| compound | space group | theory | surface energy per unit area [J/m^2] |
|---|---|---|---|
| CrLi3O4(120) slab | #31 | ML-DFT-r2SCAN | 0.57 |